A fitted model's guesses (not calculations).

We ran ML-r²SCAN+rVV10 on K$_2$Be$_3$Te$_4$ [Cm, No. 8] and found that its static dielectric constant κ is 9.
We ran ML-r²SCAN on BiZn$_2$SbO$_6$ [R3, No. 146] and found that its static dielectric constant κ is 27.
We ran ML-r²SCAN+U+rVV10 and HSE06 on K$_2$ZnMnF$_6$ [Fm-3m, No. 225] and found that its static dielectric constant κ is 9.
When ScAl2CrO6 [R3] is calculated with ML-r²SCAN+U and HSE06, the static dielectric constant κ is 12.
When PuZrF$_7$ [P2$_1$, No. 4] is calculated with ML-r²SCAN0, the static dielectric constant κ is 8.
We ran ML-r²SCAN and r²SCAN+rVV10 on Rb$_2$LiScCl$_6$ [R-3m, No. 166] and found that its static dielectric constant κ is 8.
When CaInAsO [P6$_3$mc, No. 186] is calculated with ML-r²SCAN, the static dielectric constant κ is 15.
We ran ML-r²SCANh on CaLa$_3$VO$_8$ [Cmcm, No. 63] and found that its static dielectric constant κ is 16.
We ran ML-r²SCAN+U and PBEsol+U on MnNiS$_3$O$_8$ [C2/c, No. 15] and found that its static dielectric constant κ is 7.
When Sr$_2$CuO$_2$Br [R-3m, No. 166] is calculated with ML-r²SCAN and HSE06, the static dielectric constant κ is 7.
We ran ML-r²SCAN on FeAgSi$_2$O$_6$ [Cmcm, No. 63] and found that its static dielectric constant κ is 8.
We ran ML-HSE06 on ordered LaSc$_{0.25}$Al$_{0.75}$N$_2$ [P3$_1$21, No. 152] and found that its static dielectric constant κ is 25.
We ran ML-r²SCAN on SrNiGeO4 [P212121] and found that its static dielectric constant κ is 10.
We ran ML-r²SCAN+U and HSE06 on Rb2SeF6 [R-3c] and found that its static dielectric constant κ is 7.
We ran ML-r²SCAN and HSE06 on Sr$_4$Ca$_2$As$_2$Se$_3$ [P-1, No. 2] and found that its static dielectric constant κ is 13.
When CsCuNi$_{10}$P$_8$O$_{33}$ [P-1, No. 2] is calculated with ML-r²SCAN+U and HSE06, the static dielectric constant κ is 8.